Within ML-DFT (r2SCAN), orthorhombic GdTaTi3O10 (space group #30) is found to have a formation energy from the elements of -3.40 eV atom⁻¹.

tetragonal Sr2SnO4 (space group #91) was studied in ML-DFT (r2SCAN), where its valence-band hole effective mass equals 7.3 m₀.

Within ML-DFT (r2SCAN), the (1 0 0) surface plane of tetragonal SrAl2O4 (space group #97) is found to have an E_vac − E_VBM of 5.69 eV.

The (11-22) surface of MgPdSO6 (space group P312) (from the bulk band edges) was studied in ML-hybrid DFT (HSE06), where its E_vac − E_VBM equals 8.92 eV.

Within ML-r2SCAN+rVV10 with HSE06 band edges, hydrogen at an interstitial site (H_i) in orthorhombic HgZnSe2 (space group #33) (defect formation energy minimized over growth conditions) (remark: further charges may be stable) is found to have a defect formation energy at mid-gap of 1.18 eV.

Within ML-r2SCAN+rVV10, Au89N11 glass (mass density 2.198 g cm⁻³) (remark: a learned potential made the glass) is found to have an energy of formation of 0.11 eV atom⁻¹.

The (0 0 1) surface plane of tetragonal In2Ni6Pt6Rh (space group #123) was studied in ML-DFT (r2SCAN), where its workfunction equals 4.28 eV.

Within ML-DFT (r2SCAN), Ca2PN3 (space group Cmc21) is found to have a static εr of 12.6.

Within ML-DFT (r2SCAN), amorphous Ni67Na23Si10 oxide (remark: a learned potential made the glass) is found to have a static relative permittivity εr of 10.0.

triclinic NiCoV4O12 (space group #1) was studied in ML-hybrid DFT (HSE06), where its predicted electronic band gap equals 3.14 eV.

Within ML-r2SCAN+rVV10, SnSe monolayer/RuO2(110) is found to have an unrelaxed work of separation W_sep of 1.81 J/m2.

Within ML-r2SCAN+rVV10, K3SnCeCl8 (space group Pmn21) is found to have a valence-band hole effective mass of 44 m₀.

monoclinic LiBr·2H2O (space group #14) was studied in ML-hybrid DFT (HSE06), where its static εr equals 5.08.

Si on Zn's site in K2ZnSiS4 (space group I-42m) was studied in ML-hybrid DFT (HSE06) (remark: further charges may be stable), where its (+/0) level relative to the valence band maximum equals 2.00 eV.

the In0.1875Al0.125Ga0.6875As/AlSb heterojunction grown on ZnSe0.9375Te0.0625(110) was studied in ML-HSE06 + SOC (remark: this method failed a lab check), where its valence band discontinuity ΔEv (positive if higher in In0.1875Al0.125Ga0.6875As) equals -0.77 eV.

Within ML-DFT (PBEsol), tetragonal PdGaRh (space group #129) is found to have a resistivity ρ at 300 K of 13.4 micro-ohm cm.

Substitutional hydrogen on the oxygen site (H_O) in tetragonal Li2CaGeO4 (space group #121) was studied in ML-hybrid DFT (HSE06) (remark: further charges may be stable), where its (0/-) level relative to the valence band maximum equals 4.31 eV.

Interstitial Al in Bi2S3 (space group Pnma) was studied in an ML model of the study of a defect (r2SCAN+rVV10, against HSE06's band edges) (remark: further charges may be stable), where its formation energy of the defect with the Fermi level at mid-gap, under growth conditions that favour it equals -0.08 eV.

Within ML-r2SCAN+rVV10, triclinic C12H12F4Tc2O2V (space group #2) is found to have a formation energy from the elements of -0.58 eV atom⁻¹.

monoclinic Ba8In2Si (space group #12) was studied in ML-DFT (r2SCAN), where its ωp equals 1.21 eV.

C24H34O14 (space group P-1) was studied in ML-DFT (r2SCAN), where its directionally averaged lattice thermal conductivity κl at 300 K for a monoisotopic composition (Peierls–Boltzmann equation, r2SCAN) equals 1.31 W m⁻¹ K⁻¹.

HfTi5Zn6 (space group Immm) was studied in ML-DFT (r2SCAN), where its bulk modulus B0 equals 120 GPa.

amorphous Ge52Si29Te19 was studied in ML-r2SCAN with HSE06's shift (remark: a learned potential made the glass; this method failed a lab check), where its predicted optical band gap (Tauc) equals 0.59 eV.

Si–N–H glass (19 at.% Si, 71 at.% N and 10 at.% H, mass density 2.567 g cm⁻³) was studied in ML-r2SCAN+rVV10 (remark: a learned potential made the glass), where its Young's modulus (Y) equals 203 GPa.